Estimates, from a fitted model

ML-estimated indentation hardness [HV]:
Tb0.05Y0.95 is 47.8
Ho4Fe3Co5Ge7 is 611
SrLaCuS3 is 270
monoclinic Na2CuInS3 (P21/c, No. 14) is 156
tetragonal LiMg2GaGe2 (P4/nmm, No. 129) is 504
Ca2MgIn2O6 is 726
Ti0.9Mo0.1C is 3178
TbSi2Ir is 736